formula & functional & remark & work of interfacial separation [J m⁻²] \\
\hline
scandium(III) telluride (001)/monoclinic alumina(100) interface & ML-r2SCAN+rVV10 & this method failed a lab check & 0.37 \\